1. Ge2SiS4 (P21/c): ML-r²SCAN+rVV10 (remark: without LO-TO splitting) top zone-centre optical mode 558 cm^-1
2. a-HfO2 covered by Be3Tl, with 4.5 interfacial O atoms per nm²: ML-r2SCAN (remark: a learned potential made the glass) work of adhesion Wad for rigid separation 3.64 J/m^2
3. La3CuSnSe7 (No. 173), Os dopant on a Se site, at the defect's most favorable μ limit: ML-r²SCAN+rVV10 with HSE06 band edges (remark: further charges may be stable) defect formation enthalpy with the Fermi energy at midgap 3.86 eV
4. SrTi0.75Hf0.25O3/KNb0.25Ta0.75O3 heterojunction on a (001) LaAl0.75Ga0.25O3 substrate: an ML model of a dielectric-dependent hybrid with spin–orbit coupling (remark: this method failed a lab check) valence band offset of SrHf0.25Ti0.75O3 with respect to KTa0.75Nb0.25O3 0.19 eV
5. MnW4 (I-43m): ML-PBEsol ρ(300 K) 25.3 uOhm cm
6. Pt3Sn(111)–MgF2(101) interface: ML-r²SCAN+rVV10 with HSE06 band edges φBn 3.74 eV
7. amorphous SiO2/HfO2 with an oxide layer of 75% U and 25% Y: ML-r2SCAN (remark: a learned potential made the glass; this method failed a lab check; the HfO2 is largely crystalline) threshold voltage shift ΔVth -0.195 V
8. Ca3Y20Mg9Si4 (Ia-3), (111) surface: ML-r2SCAN work function 3.20 eV